Estimated by a model fitted to DFT

{"compound": "bixbyite Y2O3", "space_group": "Ia-3, #206", "system": "diffusion of Y-site Nb via Y vacancies, singly negative", "method": "ML-estimated r2SCAN meta-GGA", "migration barrier [eV]": 3.3}
{"compound": "GeO2", "space_group": "P3121", "system": "As migration by the interstitial mechanism, α-quartz, charge +1", "method": "ML-predicted r2SCAN meta-GGA", "migration barrier [eV]": 0.87}